Source of all values: a machine-learned model estimating the named method's output, not calculations or measurements. Some random noise has been added.

In this work, the segregation energy (negative when the best interface site is more stable than a site inside the semiconductor) for C at a site normally held by Si at the buried interface of Hf2Cu-covered Si(001) (remark: an idealized interface) at the surrogate r2SCAN level is -0.9 eV.
In the surrogate r2SCAN description of a film of RuAl(110) on bixbyite-type In2O3(110) with Cl at an areal density of 6.9 nm^-2 at the interface (remark: not checked against measurements), the relaxed separation work (lower of the values for leaving the impurity on the film or on the substrate) is 0.11 J/m2.
For the nearest-neighbour configuration of O occupying one P site and Cr at an interstitial site in zinc-blende InP, surrogate HSE06 gives the pair binding energy (neutral charge states, negative if unbound) as 1.0 eV.
Property: binding energy of the added interstitial; system: the O interstitial added to the vacancy-centred As3V cluster in Si (Fd-3m) (remark: all defects neutral); surrogate HSE06 value: 1.3 eV.
Note on one S atom in an interstitial position as a nearest neighbour of interstitial F in bixbyite Sc2O3 (remark: all defects neutral): binding energy with surrogate HSE06 is 1.1 eV.
Property: total binding energy (fully separated minus clustered, neutral charge states throughout); system: a vacancy whose nearest neighbours include two Si and one Bi in germanium; surrogate HSE06 value: 1.9 eV.
At the surrogate r2SCAN level, the best-site segregation energy (interface minus semiconductor interior) for RhSi on Ge(001) with a single N atom replacing Ge at the interface (remark: an idealized interface) is -1.8 eV.
According to surrogate r2SCAN, the segregation energy per atom (most stable interface position minus a position inside the semiconductor) for an extra Pd atom between lattice sites at the ZrGe2 (C49)/SiGe(001) interface (remark: an idealized interface) equals about -2.1 eV.
